ML estimates for real and hypothetical materials

Zn3SO5 (space group P6_3/mmc) by ML-r²SCAN -> volumetric mass density 4.68 g/cm³
LiRhSe2 (space group R3m) by ML-r2SCAN shifted to the HSE06 gap -> n_c(589 nm) 3.92
CdLa2VO6 (space group P2_1/c) by ML-r2SCAN+U and HSE06 -> birefringence 0.066
YIr2 on InP(001) by ML-r2SCAN with HSE06 band edges (remark: this method failed a lab check) -> Φ_Bp 1.18 eV
Fe8OsAl6Si9 (space group P-1) by ML-r²SCAN -> magnetisation μ_0M 0.008 T
Zr2ScAl (space group P4/mmm) by ML-r²SCAN -> C33 128 GPa
Cr2TiAs (space group Fm-3m) by ML-r²SCAN -> V/N 13.6 A^3/atom
HgTl2Te4 (space group I-4), at 300 K by ML-r2SCAN+rVV10 -> median free path of the heat carriers 39 nm